Machine-learned estimates follow: all values approximate what the named method would give, and none is a calculation or measurement. Some random noise has been added.

Note on a substitutional Ge atom at the buried interface of Hf2Ni-covered Si(001) (remark: an idealized interface): solute segregation energy (energy with the dopant at its preferred interface site less that with it in the semiconductor) with estimated r2SCAN is -0.04 eV.
Modelling B at an interstitial site where amorphous Ga2O3 meets Ge(001) (remark: an idealized interface; a learned potential made the glass) with estimated r2SCAN, one finds that the segregation energy (energy change on moving the dopant from inside the semiconductor to its most stable interface site) is -5.2 eV.
The estimated r2SCAN functional places the dopant segregation energy (positive if the dopant prefers the semiconductor interior to every interface site) for a substitutional Sn atom at the interface of PdIn (CsCl type) on Ge(001) (remark: an idealized interface) at -0.5 eV.
The short answer is that the estimated r2SCAN best-site segregation energy for the PtGe (MnP type)/Si(111) heterointerface hosting Sn at a site normally held by Si (remark: an idealized interface) is about -0.8 eV.
Within estimated r2SCAN, the interfacial segregation energy for Se substituting for Ge in the interfacial region of Tl/Ge(111) (remark: an idealized interface) comes to -2.3 eV.
Estimated r2SCAN puts the solute segregation energy (energy with the dopant at its preferred interface site less that with it in the semiconductor) for substitutional Bi on the Si site at the plane of contact between Ca and Si(001) (remark: an idealized interface) at -2.56 eV.
In this work, the segregation energy per atom (most stable interface position minus a position inside the semiconductor) for the N_Ge substitutional defect in the interfacial region of Gd3Si5/Ge(111) (remark: an idealized interface) at the estimated r2SCAN level is -1.7 eV.
